Values estimated by a neural network for real and hypothetical materials:

## Mn3W(PO4)6 (space group R3), (10-17) surface
ML-r²SCAN+U+rVV10 results
ionization potential (IP): 8.08 eV

## rhombohedral Dy2S3 (space group No. 167), temperature: 300
ML-DFT-r2SCAN results
lattice contribution to the thermal conductivity at 300 K (directional average, single isotope per element, r2SCAN + BTE): 5.5 W/(m K)

## RuO2 deposited on CdTe(001)
ML-DFT-r2SCAN results
interfacial energy σ: -0.07 J m⁻²

## tetragonal Fe4Te3S (space group No. 99)
ML-r²SCAN+rVV10 results
mh*: 1.09 mₑ

## cubic Ga2MgO4 (space group No. 227), interstitial magnesium (Mg_{i}) diffusion, ion charge: 2, path: the easiest
ML-r²SCAN on a learned potential's paths results
activation energy for migration: 0.51 eV

## orthorhombic BaSe2 (space group No. 20)
ML-r²SCAN+rVV10 results
lattice contribution to the thermal conductivity at 300 K (directional average, single isotope per element, r2SCAN + BTE): 1.23 W/(m K)

## trigonal Zn2MgP2 (space group No. 164), temperature: 300
ML-DFT-r2SCAN results
lattice contribution to the thermal conductivity at 300 K (directional average, single isotope per element, r2SCAN + BTE): 3.4 W/(m K)

## Ni(001) on Nb-terminated NbB2(0001)
ML-r²SCAN+rVV10 results
remark: this method failed a lab check
work of interfacial separation per unit area: 5.61 J m⁻²